Machine-learning estimates, not calculations

When a fluorite-type PtIn2(111)/orthorhombic CaTiO3(010) stack is calculated with estimated r2SCAN+rVV10 (remark: this method failed a lab check: work of separation), the work of separation (WoS) is 0.95 J m⁻².
When Al(111) on an InTaO4(−111) substrate is calculated with estimated r2SCAN+rVV10 (remark: this method failed a lab check: a work of adhesion's change between two substrates), the interfacial cleavage energy is 1.44 J m⁻².
When a cubic AuZn(100)/orthorhombic BaTiO3(100) stack is calculated with estimated r2SCAN+rVV10 (remark: this method failed a lab check: work of separation), the work of separation (WoS) is 1.33 J m⁻².
We ran estimated r2SCAN+rVV10 on a bcc Li(100)/tetragonal SrHBr(001) stack (remark: this method failed a lab check: work of separation) and found that its work of separation (WoS) is 0.25 J m⁻².